Rough figures, taken from calculations and perturbed at random

At the approximate HSE06 level, a Zn_Al substitution paired with substitutional zirconium on the aluminum sublattice in wurtzite AlN shows a +1/0 level, VBM-referenced of 0.85 eV.
At the approximate HSE06 level, antimony replacing a silicon atom next to a Te_Si substitution in silicon shows a position of the +1/0 level above the VBM of 0.73 eV.
According to approximate HSE06, interstitial Cu and La occupying one Hf site on neighbouring sites in monoclinic HfO2 has a ε(+2/+1) above the valence band maximum of 0.94 eV.
At the approximate HSE06 level, a C atom occupying a P site paired with C replacing a P atom in zinc-blende InP (remark: at or just beyond a band edge in HSE06) shows a location of ε(+4/+2) above the valence band edge of -0.47 eV.
At the approximate HSE06 level, the Be_Ga-Fe_Ga pair in wurtzite GaN (space group P63mc) shows a transition level above valence band (-1/-2) of 3.06 eV.
According to approximate HSE06, the Zn_Ga substitutional defect next to Ga at an interstitial site in β-Ga2O3 (remark: at or just beyond a band edge in HSE06) has a transition level above valence band (+2/0) of 4.68 eV.
According to approximate HSE06, Sc on the Mg site beside B on the Mg site in MgO (space group Fm-3m) (remark: B_Mg–Sc_Mg(-2) has rearranged away from the named sites) has a -1/-2 level relative to the VBM of 6.2 eV.
At the approximate HSE06 level, a complex of one F atom in place of a host O atom and C at a site normally held by O at nearest-neighbour separation in bixbyite In2O3 shows a transition level for +3/+1 relative to the VBM of 2.84 eV.
According to approximate HSE06, a single O interstitial as a nearest neighbour of one Mg atom in place of a host Zn atom in crystalline InGaZnO4, with Ga and Zn ordered in rows has a transition level for +1/0 relative to the VBM of 0.92 eV.
According to approximate HSE06, the nearest-neighbour pair of the V_Mo defect and a single Nb atom replacing Mo in 2H-MoS2 (space group P63/mmc) (remark: Nb_Mo–v_Mo(-3) may not be converged) has a transition level above valence band (-2/-3) of 1.28 eV.
According to approximate HSE06, a H interstitial beside substitutional Mg on the Hf sublattice in Hf0.5Zr0.5O2 in hafnia's polar orthorhombic form, with Hf and Zr in alternate (001) planes (remark: the host may rearrange around Mg_Hf–H_i(+2); a lower state of Mg_Hf–H_i(+2) may be missing; the host may rearrange around Mg_Hf–H_i(+1)) has a E(+2/+1) − E_VBM of 0.71 eV.
According to approximate HSE06, the B_Si substitutional defect immediately neighbouring Zr on the Si sublattice in α-quartz SiO2 (space group P3221) (remark: the host may rearrange around B_Si–Zr_Si(+1)) has a +1/0 charge-state transition energy above the VBM of -0.13 eV.
According to approximate HSE06, Cl substituting for S paired with a V_S vacancy in zinc-blende ZnS (remark: the host may rearrange around Cl_S–v_S(0); the host may rearrange around Cl_S–v_S(-1)) has a (0/-1) level measured from the valence band maximum of 2.46 eV.
At the approximate HSE06 level, a Zn vacancy beside Ag replacing a Zn atom in wurtzite ZnO (space group P63mc) shows a ε(-2/-3) referenced to the valence band edge of 2.34 eV.
According to approximate HSE06, an interstitial H atom paired with H at an interstitial site at nearest-neighbour distance in diamond (remark: at or just beyond a band edge in HSE06) has a location of ε(+2/0) above the valence band edge of 0.33 eV.
At the approximate HSE06 level, B in place of one Be atom next to a H_i interstitial in wurtzite BeO shows a (+2/0) level measured from the valence band maximum of 4.99 eV.
According to approximate HSE06, a Hf_Al substitution beside Hf at an Al site in θ-Al2O3 has a E(+1/0) − E_VBM of 5.27 eV.
At the approximate HSE06 level, a Si vacancy adjacent to substitutional vanadium on the Si site in 4H-silicon carbide (remark: vanadium_Si–v_Si(-4) may not be converged; vanadium_Si–v_Si can rearrange into a lower defect) shows a trap level Et − Ev (-3/-4) of 3.16 eV.
According to approximate HSE06, La at a site normally held by Zr adjacent to the La_Zr substitutional defect in ZrSiO4 (space group I41/amd) has a 0/-1 ionization level above the VBM of -0.09 eV.
At the approximate HSE06 level, N at a site normally held by O in the first coordination shell of the V_O defect in hafnon, HfSiO4 shows a transition level above valence band (+3/+2) of 0.95 eV.
According to approximate HSE06, a vacancy left by a missing O atom next to Sr on the Zr sublattice in monoclinic ZrO2 (space group P21/c) (remark: the host may rearrange around Sr_Zr–v_O(+2)) has a +2/0 level relative to the VBM of 0.94 eV.
According to approximate HSE06, nitrogen substituting for oxygen in rutile SnO2 (remark: N_O(+4) may not be converged; the host may rearrange around N_O(+4)) has a (+4/0) level measured from the valence band maximum of 0.34 eV.
At the approximate HSE06 level, B at a Ge site next to a vacant Si site in zinc-blende SiGe (an ordered alloy) (remark: at or just beyond a band edge in HSE06) shows a -2/-3 level, VBM-referenced of 1.1 eV.
At the approximate HSE06 level, Si in place of one Sc atom beside N substituting for O in bixbyite Sc2O3 shows a +2/+1 thermodynamic level (from VBM) of 1.91 eV.
At the approximate HSE06 level, a complex of Ge at a La site and Ge replacing a La atom in hexagonal La2O3 shows a ε(0/-2) above the valence band maximum of 3.17 eV.
According to approximate HSE06, a beryllium atom occupying an aluminum site next to substitutional beryllium on the aluminum sublattice in zinc-blende AlAs (space group F-43m) has a transition level above valence band (-1/-2) of 0.51 eV.
At the approximate HSE06 level, the Se vacancy paired with one Cl atom in place of a host Se atom at nearest-neighbour distance in zinc-blende ZnSe (remark: the host may rearrange around Cl_Se–v_Se(+1)) shows a transition level above valence band (+3/+1) of 1.47 eV.
According to approximate HSE06, a nitrogen vacancy beside sulfur at a nitrogen site in BN (space group F-43m) (remark: S_N–v_N(0) can rearrange into a lower defect; S_N–v_N can rearrange into a lower defect) has a transition level for +1/0 relative to the VBM of 3.97 eV.
At the approximate HSE06 level, a H_i interstitial in diamond-cubic Ge shows a thermodynamic charge transition level (+1/-1) from the valence band of 0.27 eV.
At the approximate HSE06 level, the nearest-neighbour pair of the Ca vacancy and the Ca vacancy in cubic CaF2 (remark: the host may rearrange around v_Ca–v_Ca(0); the host may rearrange around v_Ca–v_Ca(-1)) shows a transition level above valence band (0/-1) of 1.59 eV.
According to approximate HSE06, a vacancy of Se next to a vacancy of Se in bulk 2H-WSe2 has a 0/-1 level, VBM-referenced of 1.38 eV.